Mg$_{2}$Tl$_{2}$O$_{5}$ [C2, No. 5] | ML-DFT (r2SCAN) | formation energy -1.7 eV per atom